tetragonal As8N4Nb10O5Pd12 in I4/m was studied in ML-r2SCAN meta-GGA, where its imaginary dielectric function ε2 (interband only) at 1.25 eV equals 24.

Within ML-r2SCAN meta-GGA, CoW5 in F-43m is found to have an imaginary dielectric function ε2 (interband only) at 1.25 eV of 41.

Within ML-r2SCAN+rVV10, tetragonal Sb2SnSr in I4/mcm is found to have an imaginary dielectric function ε2 (interband only) at 1.25 eV of 7.

YNiRuTe2 in I-4m2 was studied in ML-r2SCAN meta-GGA, where its imaginary dielectric function ε2 (interband only) at 1.25 eV equals 19.